Approximate values from a learned model for real and hypothetical materials (not simulated directly):

orthorhombic TcP3(100) deposited on cubic MgSc2S4(100); ML-r2SCAN+rVV10 with HSE06 band edges; valence band offset (TcP3 relative to MgSc2S4) 1.4 eV
trigonal Sm2O2Se(01-11) deposited on monoclinic La2SiO5(010); ML-r2SCAN+rVV10 with HSE06 band edges (remark: 4f levels left out); valence band offset (Sm2O2Se relative to La2SiO5) 2.2 eV
cubic LiF(100) deposited on monoclinic Ga2O3(100); ML-r2SCAN+rVV10 with HSE06 band edges; valence band offset (LiF relative to Ga2O3) -2.4 eV
Fm-3m KCl(110) on P42/mnm TiO2(110); ML-r2SCAN+rVV10 with HSE06 band edges; valence band offset (KCl relative to TiO2) -0.3 eV
cubic ZnSe(100) deposited on cubic Mg3NF3(100); ML-r2SCAN+rVV10 with HSE06 band edges; valence band offset (ZnSe relative to Mg3NF3) 1.4 eV
hexagonal PbI2(0001) [4H polytype] deposited on rhombohedral BaGeF6(01-12); ML-r2SCAN+rVV10 with HSE06 band edges; valence band offset (PbI2 relative to BaGeF6) 4.0 eV
orthorhombic Si2N2O(100) deposited on orthorhombic PtF4(010); ML-r2SCAN+rVV10 with HSE06 band edges; valence band offset (Si2N2O relative to PtF4) 0.4 eV
Cmcm CaPtO3(110) on Pnma Ca3AsN(110); ML-r2SCAN+rVV10 with HSE06 band edges; valence band offset (CaPtO3 relative to Ca3AsN) -1.2 eV
Fm-3m Mg2Sn(111) on R-3m CuInO2(01-12); ML-r2SCAN+rVV10 with HSE06 band edges; valence band offset (Mg2Sn relative to CuInO2) 1.7 eV
tetragonal Ca4P2O(001) deposited on orthorhombic Sr3SiO(010); ML-r2SCAN+rVV10 with HSE06 band edges; valence band offset (Ca4P2O relative to Sr3SiO) -1.5 eV
cubic CdS(110) deposited on cubic SrTiO3(100); ML-r2SCAN+rVV10 with HSE06 band edges; valence band offset (CdS relative to SrTiO3) 1.3 eV
rhombohedral Al4C3(0001) deposited on InSe(0001) [P-6m2]; ML-r2SCAN+rVV10 with HSE06 band edges; valence band offset (Al4C3 relative to InSe) 0.9 eV
cubic CdS(100) deposited on tetragonal Cs2HgO2(001); ML-r2SCAN+rVV10 with HSE06 band edges; valence band offset (CdS relative to Cs2HgO2) 0.4 eV
Pmn21 Cu2ZnSiS4(010) on I-42m Cu2WS4(001); ML-r2SCAN+rVV10 with HSE06 band edges; valence band offset (Cu2ZnSiS4 relative to Cu2WS4) 0.8 eV
cubic BaO(100) deposited on tetragonal CuBSe2(101); ML-r2SCAN+rVV10 with HSE06 band edges; valence band offset (BaO relative to CuBSe2) -0.7 eV
rhombohedral InF3(01-12) deposited on trigonal SrMg2N2(0001); ML-r2SCAN+rVV10 with HSE06 band edges; valence band offset (InF3 relative to SrMg2N2) -5.5 eV
Fm-3m NaF(100) on R-3m Bi2Te3(0001); ML-r2SCAN+rVV10 with HSE06 band edges; valence band offset (NaF relative to Bi2Te3) -3.2 eV
R3m MoS2(0001) on P4mm BaTiO3(210); ML-r2SCAN+rVV10 with HSE06 band edges; valence band offset (MoS2 relative to BaTiO3) 0.7 eV
cubic Ca3BiN(100) deposited on cubic PbSe(100); ML-r2SCAN+rVV10 with HSE06 band edges; valence band offset (Ca3BiN relative to PbSe) 1.1 eV
F-43m AlP(110) on P63cm YInO3(10-10); ML-r2SCAN+rVV10 with HSE06 band edges; valence band offset (AlP relative to YInO3) 2.1 eV
tetragonal MgF2(101) deposited on orthorhombic InPO4(010); ML-r2SCAN+rVV10 with HSE06 band edges; valence band offset (MgF2 relative to InPO4) -1.8 eV
cubic AlSb(110) deposited on orthorhombic Si2N2O(110); ML-r2SCAN+rVV10 with HSE06 band edges; valence band offset (AlSb relative to Si2N2O) 2.4 eV
C2/m In2Si2O7(010) on I4/mmm Sr2ZnN2(001); ML-r2SCAN+rVV10 with HSE06 band edges; valence band offset (In2Si2O7 relative to Sr2ZnN2) -3.4 eV
trigonal Ge3N4(10-10) deposited on orthorhombic GeS(100); ML-r2SCAN+rVV10 with HSE06 band edges; valence band offset (Ge3N4 relative to GeS) -1.2 eV
GaSe(0001) [P-6m2] deposited on tetragonal HfO2(100); ML-r2SCAN+rVV10 with HSE06 band edges; valence band offset (GaSe relative to HfO2) 1.4 eV
tetragonal Ba2ZrS4(001) deposited on monoclinic La2SiO5(10-1); ML-r2SCAN+rVV10 with HSE06 band edges; valence band offset (Ba2ZrS4 relative to La2SiO5) 1.7 eV
cubic InAs(100) deposited on cubic GaAs(110); ML-r2SCAN+rVV10 with HSE06 band edges; valence band offset (InAs relative to GaAs) 0.0 eV
P4/nmm PrOCl(001) on P42/mnm SnO2(100); ML-r2SCAN+rVV10 with HSE06 band edges (remark: 4f levels left out); valence band offset (PrOCl relative to SnO2) 0.9 eV
Pn-3m Cu2O(111) on Pnnm FeAs2(001); ML-r2SCAN+rVV10 with HSE06 band edges; valence band offset (Cu2O relative to FeAs2) -0.4 eV
R-3c Al2O3(0001) on I4/mcm RbN3(112); ML-r2SCAN+rVV10 with HSE06 band edges; valence band offset (Al2O3 relative to RbN3) -0.8 eV
trigonal La2O2Se(0001) deposited on tetragonal SrHCl(001); ML-r2SCAN+rVV10 with HSE06 band edges; valence band offset (La2O2Se relative to SrHCl) 1.6 eV
F-43m ZnTe(110) on Cmcm Ta3N5(001), fit 2; ML-r2SCAN+rVV10 with HSE06 band edges; valence band offset (ZnTe relative to Ta3N5) 0.8 eV